LaAl2SbP16 in P2_1/m, #11 / ML-HSE / estimated band gap: 0.86 eV
ZrOS in Pnna, #52 / ML-HSE / estimated band gap: 3.03 eV
Ag2PS3F4 in P21 / ML-HSE / estimated band gap: 2.34 eV
Ba2LaPaO6 in Fm-3m / ML-HSE / estimated band gap: 5.27 eV
K2Ba6O2F15 in P4/nnc, #126 / ML-HSE / estimated band gap: 1.76 eV
Na14Mn2O9 in P-3, #147 / ML-HSE / estimated band gap: 1.96 eV
SrAl4 in I4/mmm, #139 / ML-HSE / estimated band gap: 0.00 eV
Cu3AsP in R-3m, #166 / ML-HSE / estimated band gap: 0.00 eV
CuHfSnO5 in Cc, #9 / ML-HSE / estimated band gap: 3.42 eV
RuIrCr5O in C2/m, #12 / ML-HSE / estimated band gap: 0.00 eV
LaScTeO6 in P2_12_12_1, #19 / ML-HSE / estimated band gap: 5.15 eV
Sr6Sn2N in Fm-3m, #225 / ML-HSE / estimated band gap: 0.00 eV
KZrF5 in P-1 / ML-HSE / estimated band gap: 8.32 eV
BaMg7Tl4Ag4Se8S8 in P2, #3 / ML-HSE / estimated band gap: 1.35 eV
V2BrF in P2_1/m, #11 / ML-HSE / estimated band gap: 1.15 eV
Sr3PdIn3Ge2 in P1, #1 / ML-HSE / estimated band gap: 0.00 eV